Surrogate-model predictions for possibly hypothetical materials

formula	symmetry	case	method	remark	result
MnAu2Sn3	R-3c	-	ML-DFT (r2SCAN)	-	shear elastic modulus 26.8 GPa
62SnO₂·38GeO₂ glass	-	-	ML-r²SCAN+rVV10	a learned potential made the glass	density ρ 5.69 g/cm^3
MgCd₂Se₃	#36	(100) facet	ML-DFT (r2SCAN)	-	ionisation energy 6.41 eV
Y₃Mg₅₀Zr	#156	-	ML-DFT (r2SCAN)	-	shear elastic modulus 24.7 GPa
AlGaSiTe₂O₁₁	#2	-	ML-r²SCAN+rVV10	-	hole effective mass 3.05 m0
Y₂LuCrGe₂O₁₀	#217	-	ML-hybrid DFT (HSE06)	-	static k value 13.9
YP₅O₁₄	#53	-	ML-DFT (r2SCAN)	-	estimated energy gap 6.39 eV
La₃Pt₄In₇	#12	In–Pt antisite pair, charge: 0	ML-DFT (r2SCAN)	-	antisite pair formation energy (nearby sites) 0.88 eV
NiCr₂GeS₆	#146	-	ML-r²SCAN+U and HSE06	-	high-frequency dielectric constant ε∞ 10.5
ML GeSe contacted by Ag(111)	-	-	ML-r²SCAN+rVV10 with HSE06 band edges	this method failed a lab check	ΦBn 0.84 eV
CsCuO(110)/Ca₄As₂O(001) heterostructure	-	-	ML-r²SCAN+rVV10 with HSE06 band edges	-	valence band offset (CsCuO relative to Ca₄As₂O) -0.94 eV
ML MoTe₂ contacted by Tl(101̄0)	-	-	ML-r²SCAN+rVV10	-	unrelaxed work of adhesion 0.43 J m⁻²
Cu₂Mg₁₁S₁₂	#164	-	ML-DFT (r2SCAN)	without LO-TO splitting	highest phonon wavenumber at q = 0 (without LO–TO splitting) 408 cm⁻¹
In₁₃Ge₄₅Se₄₂ glass	-	-	ML-r²SCAN with HSE06's shift	a learned potential made the glass; this method failed a lab check	estimated Eg (Tauc) 0.51 eV
47.1La₂O₃·39.7WO₃·13.2SiO₂ glass	-	-	ML-r²SCAN+rVV10	a learned potential made the glass	formation energy E_f -3.26 eV per atom
NaBa₂PuO₆	#225	-	ML-r²SCAN+U and HSE06	-	high-frequency dielectric constant ε∞ 3.94
In₀.₉₃₇₅Al₀.₀₆₂₅As₀.₉₃₇₅Sb₀.₀₆₂₅/In₀.₃₁₂₅Al₀.₆₈₇₅As₀.₅Sb₀.₅ on InP(110)	-	-	ML-HSE06 + SOC	this method failed a lab check	valence band offset (In₀.₉₃₇₅Al₀.₀₆₂₅As₀.₉₃₇₅Sb₀.₀₆₂₅ relative to In₀.₃₁₂₅Al₀.₆₈₇₅As₀.₅Sb₀.₅) -0.02 eV
Cu₂ZnSnSeS₃	#1	300 K	ML-DFT (r2SCAN)	-	monoisotopic lattice thermal conductivity 7.9 W/(m·K)
U2Co21B6	Fm-3m	-	ML-DFT (r2SCAN)	-	bulk resistivity at room temperature 59 micro-ohm cm
ZnGaVO4	C2/m	-	ML-r²SCAN+U+rVV10	-	electron effective mass m* 5.0 m0
In₀.₁₈₇₅Ga₀.₈₁₂₅As₀.₆₈₇₅Sb₀.₃₁₂₅/MgSeTe (Te content 50%) on InP(001)	-	-	ML-HSE06 + SOC	this method failed a lab check	valence band offset (In₀.₁₈₇₅Ga₀.₈₁₂₅As₀.₆₈₇₅Sb₀.₃₁₂₅ relative to MgSe₀.₅Te₀.₅) 1.20 eV
Pb₂As₃O₆Br	#2	-	ML-r²SCANh	-	static k value 16.8
Fe₈₇Y₁₃ glass	-	-	ML-DFT (r2SCAN)	a learned potential made the glass; the modulus is about 15% above a fully relaxed glass's	Young's modulus (Y) 107 GPa
Ca4Mg2CdS7	P3m1	-	ML-DFT (r2SCAN)	-	shear elastic modulus 33.1 GPa